Formula & Symmetry & Functional & Estimated E$_{gap}$ [eV] \\
\hline
CuTlTe & R$\bar{3}$m & ML-DD-r2SCANH with spin-orbit coupling & 0.4 \\
BaSrSi$_2$O$_7$ & Cmcm & ML-DFT-HSE06 & 5.3 \\
ZnSrAsH & P3m1 & ML-DFT-HSE06 & 2.0 \\
Na2PtC2 & P-3m1 & an ML model of an optimally tuned hybrid & 1.2 \\
TaSi$_{15}$S$_8$P$_8$ & C2 & ML-DFT-HSE06 & 1.0 \\
TiNaRbS$_7$ & P$\bar{4}$ & ML-DFT-HSE06 & 2.3 \\
SnTe$_2$Se$_2$ & C2/m & ML-DFT-HSE06 & 0.0 \\
Pb$_2$CaO$_2$Cl$_2$ & C2/m & ML-DFT-HSE06 & 3.6 \\
KZnPO4 & Pna21 & ML-DFT-HSE06 & 6.0 \\
BaCd2WN4 & I-42m & ML-DFT-HSE06 & 2.1 \\
Bi2Te2Se & C2/m & ML-DD-RSH-CAM with spin-orbit coupling & 0.4 \\
Si29C31 & Cm & ML-DD-RSH-CAM & 3.2 \\